{"formula": "orthorhombic Y2Au3As", "sg": "Fmmm, no. 69", "xc": "ML-r²SCAN", "imaginary dielectric function ε2 (interband only) at 0.5 eV": 40}
{"formula": "CaW2Pt3", "sg": "P4/mmm", "xc": "ML-r²SCAN", "bandgap calculated with spin–orbit coupling (SOC) [eV]": 0.0}